Hf₂MoAl₃ in R3̄m by ML-r²SCAN -> modulus of elasticity in shear 95 GPa
Y₅Pb₂B₈ in P3̄m1, (011̄2) surface plane by ML-RPBE -> E_ad of C using RPBE 1.93 eV
CaTl₃Pt₂Se₅ in P3̄m1 by ML-r²SCAN -> bulk modulus K 31.7 GPa
Ta₅B₆ (111) [Cmmm]/CaTa₄O₁₁ (112̄0) [P6₃22] interface by ML-r2SCAN+rVV10 with HSE06 band edges (remark: this method failed a lab check) -> φ_Bn 1.24 eV
TiPtSn (110) [F4̄3m]/Mg₂Sn (110) [Fm3̄m] by ML-r2SCAN+rVV10 with HSE06 band edges -> valence band step from the substrate to the film -0.35 eV
ordered Zr₄.₅Ti₀.₅In in Pmmm by ML-r²SCAN -> modulus of elasticity in shear 45.7 GPa
Ga on H-terminated diamond(001) by ML-r2SCAN with HSE06 band edges (remark: this method failed a lab check) -> φ_Bn 4.91 eV
1L-SnS supported on Pb (111) by ML-r2SCAN+rVV10 with HSE06 band edges (remark: this method failed a lab check) -> φ_Bn 0.77 eV
NaGa₂O₂(AsO₄) in C2/c, (021) surface plane by ML-r²SCAN -> ionization energy 7.02 eV
MgZr3Fe6Co8 in P3 by ML-r²SCAN -> electrical resistivity at 300 K 47 μΩ·cm
Ag₂CdGeS₄ in Pmn2₁, S vacancy defect, at the chemical potential limit most favorable to the defect by ML-r2SCAN with HSE06 band edges (remark: further charges may be stable) -> formation energy ΔE_f with the Fermi level at the center of the bandgap 1.46 eV
amorphous Si55P31Zr14 oxynitride with 60% N by ML-r2SCAN with HSE06's shift (remark: a learned potential made the glass; this method failed a lab check) -> predicted E_Tauc 3.65 eV
Ba₃Nb₆Ge₄O₂₆ in P6̄2m by ML-HSE -> predicted bandgap 4.04 eV
LaLuO₃/SrHfO₃ interface, (001) orientation, at the in-plane lattice constant of Sr₀.₅Pb₀.₅Hf₀.₅Sn₀.₅O₃ by an ML model of a dielectric-dependent hybrid + spin-orbit coupling (remark: this method failed a lab check) -> valence band step from the second layer to the first layer 0.88 eV
La₂HgThO₆ in R3̄m by ML-r²SCAN -> optical dielectric constant calculated with r2SCAN 4.25
W₃SeCl₃Br₄ in R3m by ML-HSE -> predicted bandgap 2.28 eV